Predictions of a model fitted to DFT for real and hypothetical materials (not calculations).

| Compound | Space group | Theory | Result |
|---|---|---|---|
| orthorhombic IrCo4Fe3Ga2Mn | Pmc21 | ML-r2SCAN, from the Fermi surface | mean plasma frequency 4.36 eV |
| monoclinic sodium hafnate (Na2HfO3) | C2/c | ML-DD-r2SCANH with spin-orbit coupling | estimated bandgap energy 7.68 eV |